A fitted model's guesses for materials that may not exist.

When largely disordered MgRu on amorphous HfO2 is calculated with ML-r²SCAN (remark: a learned potential made the glass), the unrelaxed interfacial separation energy per unit area is 3.50 J/m².

We ran ML-r²SCAN on Ga8Ag3Sr3 (Immm) and found that its predicted electronic band gap is 0.00 eV.

We ran ML-r²SCAN on pyrochlore Sn2Pr2O7 (evaluated at temperature T = 300 K) and found that its phonon thermal conductivity of the isotopically pure crystal is 6.4 W/mK.

We ran ML-HSE on a vacancy on the lanthanum sublattice (V_{La}) in Ga2YLaO6 (C2/c) (remark: further charges may be stable) and found that its (+/0) thermodynamic transition level above the valence band edge is 1.10 eV.

When amorphous Hf0.53La0.29Y0.12Al0.06O1.765 is calculated with ML-r2SCAN+rVV10 (remark: a learned potential made the glass), the per-atom formation energy is -3.75 eV/atom.

We ran ML-r²SCAN on Rh dissolved in Cu at 850 K and found that its intergranular segregation free energy is -0.13 eV.

We ran an ML model of a learned potential on amorphous Si10Ga6S84 and found that its ρ is 1.99 g/cm3.

We ran ML-r2SCAN+U on Mo2CoZr17O39 (Pna2_1) and found that its G-modulus is 86 GPa.

When bromine at the oxygen position (Br_{O}) in Zr2La2O7 (C2/m) is calculated with ML-r2SCAN with HSE06 band edges (remark: further charges may be stable), the (+/0) thermodynamic transition level above the valence band edge is 4.73 eV.

When CuLaO (P4/nmm) is calculated with ML-r²SCAN (remark: without LO-TO splitting), the highest optical phonon frequency at Γ is 430 1/cm.

When interstitial H in Mg2Ti3O8 (P63mc) is calculated with an ML model of the study of a defect (r2SCAN, against HSE06's band edges) (remark: further charges may be stable), the defect formation energy E_f (EF at midgap, most favorable chemical potentials) is -0.69 eV.

When V2Ga4O9 (P-3c1) is calculated with ML-r2SCAN+U, the direction-averaged coefficient of linear thermal expansion (CLTE) at 300 K is 7.4 10⁻⁶/K.

We ran ML-HSE on In4CdSb4Se (Cm) and found that its predicted electronic band gap is 0.42 eV.

We ran ML-r²SCAN on MnCu5Sn2 (P4/mmm) and found that its plasma energy ħω_p is 5.88 eV.

When R-3c Al2O3(0001) on Fm-3m Li2O(111) is calculated with ML-r2SCAN+rVV10 with HSE06 band edges, the VBO (film − the substrate) is -1.19 eV.

We ran ML-r²SCAN on Sn10GaYLaBa2 (R3) (remark: without LO-TO splitting) and found that its highest optical phonon frequency at Γ is 171 1/cm.

We ran ML-r²SCAN on amorphous Hf0.42Ti0.37Zr0.21O2 (remark: a learned potential made the glass) and found that its low-frequency dielectric constant is 23.3.

We ran ML-r²SCAN on a-SiO2/a-HfO2 (oxide layer: 50% Ge + 50% Sr) (remark: a learned potential made the glass; this method failed a lab check; the HfO2 is largely crystalline) and found that its change in threshold voltage is -0.633 V.

When a (01-12)-oriented Ga31AgSb8As24 surface (R3m) is calculated with ML-r²SCAN, the surface energy σ is 0.65 J/m².

When F on O's site in Pb4Zr3TiO12 (P1) (in the growth that favours it most) is calculated with ML-r2SCAN with HSE06 band edges (remark: further charges may be stable), the E_form (EF at midgap) is -0.10 eV.

We ran ML-r²SCAN on a neutral vacancy on the hafnium sublattice (V_{Hf}) in NiHf7 (Pmmm) (hafnium-rich environment) and found that its ΔEf is 2.24 eV.

When a (110)-oriented PbHgCd4O10B2 surface (Pnma) is calculated with ML-r²SCAN, the surface energy σ is 0.72 J/m².

We ran ML-r2SCAN+rVV10 with HSE06 band edges on a tellurium-on-barium antisite defect (Te_{Ba}) in AgSr3BaK3Te6 (P-43m) (optimal growth conditions for forming the defect) (remark: further charges may be stable) and found that its E_form (EF at midgap) is 1.39 eV.

We ran ML-r2SCAN+rVV10 on Pd3PbSe3S (Pm-3m) and found that its G-modulus is 23.8 GPa.